ML-r2SCAN with HSE06's shift gives melt-quenched amorphous silicon yttrium oxide (Si0.69Y0.31O1.845) (remark: a learned potential made the glass; this method failed a lab check) an estimated Tauc-plot optical bandgap of 6.5 eV.

ML-r2SCAN with HSE06's shift gives melt-quenched amorphous Se-Sn (3 at.% Sn, balance Se) (remark: a learned potential made the glass; this method failed a lab check) an estimated Tauc-plot optical bandgap of 1.4 eV.

ML-r2SCAN with HSE06's shift predicts that melt-quenched amorphous tin aluminum gallium zirconium oxide (Sn0.73Al0.17Ga0.07Zr0.03O1.88) (remark: a learned potential made the glass; this method failed a lab check) has an estimated Tauc-plot optical bandgap of 2.6 eV.

ML-r2SCAN with HSE06's shift gives amorphous Ge37As13Se50 (remark: a learned potential made the glass; this method failed a lab check) an estimated Tauc-plot optical bandgap of 1.1 eV.

ML-r2SCAN with HSE06's shift gives melt-quenched amorphous Si-K-O (cation ratio Si:K = 82:18) (remark: a learned potential made the glass; this method failed a lab check) an estimated Tauc-plot optical bandgap of 6.8 eV.

ML-r2SCAN with HSE06's shift predicts that melt-quenched amorphous Se-Ge-As (27 at.% Ge and 26 at.% As, balance Se) (remark: a learned potential made the glass; this method failed a lab check) has an estimated Tauc-plot optical bandgap of 1.2 eV.

ML-r2SCAN with HSE06's shift predicts that melt-quenched amorphous aluminum magnesium silicon oxide (Al0.69Mg0.24Si0.07O1.415) (remark: a learned potential made the glass; this method failed a lab check) has an estimated Tauc-plot optical bandgap of 5.3 eV.

ML-r2SCAN with HSE06's shift predicts that melt-quenched amorphous silicon titanium aluminum boron oxide (Si0.65Ti0.2Al0.09B0.06O1.925) (remark: a learned potential made the glass; this method failed a lab check) has an estimated Tauc-plot optical bandgap of 4.8 eV.

ML-r2SCAN with HSE06's shift predicts that melt-quenched amorphous hafnium yttrium titanium oxide (Hf0.46Y0.46Ti0.08O1.77) (remark: a learned potential made the glass; this method failed a lab check) has an estimated Tauc-plot optical bandgap of 4.6 eV.

ML-r2SCAN with HSE06's shift gives melt-quenched amorphous Zr-Hf-Zn-O (cation ratio Zr:Hf:Zn = 81:12:7) (remark: a learned potential made the glass; this method failed a lab check) an estimated Tauc-plot optical bandgap of 5.1 eV.

ML-r2SCAN with HSE06's shift predicts that melt-quenched amorphous Ta-Ti-Al-O (cation ratio Ta:Ti:Al = 79:14:7) (remark: a learned potential made the glass; this method failed a lab check) has an estimated Tauc-plot optical bandgap of 4.5 eV.

ML-r2SCAN with HSE06's shift predicts that melt-quenched amorphous Se-Ga-Sb (28 at.% Ga and 21 at.% Sb, balance Se) (remark: a learned potential made the glass; this method failed a lab check) has an estimated Tauc-plot optical bandgap of 1.2 eV.